Within ML-r2SCAN+rVV10, Cs2HgAsI6 in Fm-3m is found to have a plasma frequency of 2.66 eV.
a film of FeB4 on GaAs(110) was studied in ML-r2SCAN, where its interface energy equals 1.81 J/m².
Within ML-r2SCAN+rVV10, a dilute Ge solute in Sb in R-3m is found to have a heat of solution from its element of 0.27 eV.
Within ML-r2SCAN, As3CuIr2Sr2 in Amm2 is found to have a shear modulus of 38.9 GPa.
Mg3N3Sc in Pmma was studied in ML-QSGW, where its predicted band gap equals 3.30 eV.
Within ML-r2SCAN+rVV10, Ni2O3P2Se3 in Cm is found to have a bulk modulus of 42.5 GPa.
Within an ML model of a learned potential, glassy As32Ga8S60 is found to have a density of 3.06 g/cm³.
Within ML-r2SCAN, Ca3Nb6F20 in P-3c1 is found to have a shear modulus of 18.4 GPa.
Within ML-r2SCAN, the AgCaF6Mg(210) surface in P4_2nm is found to have a surface energy of 0.59 J/m².
Within ML-HSE06+SOC, In0.1875Ga0.8125As/GaAs on GaAs(110) (remark: this method failed a lab check) is found to have an electron barrier from the first layer into the second of 0.15 eV.
Within ML-r2SCAN+rVV10 with HSE06 band edges, the Rh(111)–LaAlO3(11−20) interface is found to have an electron barrier of 2.03 eV.
the Cd0.4375Zn0.5625S/Al0.25In0.75As heterojunction grown on GaP(110) was studied in ML-HSE06+SOC (remark: this method failed a lab check), where its hole barrier from the first layer into the second equals -1.77 eV.